Machine-learning estimates (not simulated directly):

Dy2MoO5 [Pnma]; ML-r2SCAN+U (remark: 4f moments left out); energetic preference for ferromagnetism over the lowest-lying alternative ordering -2 meV per magnetic atom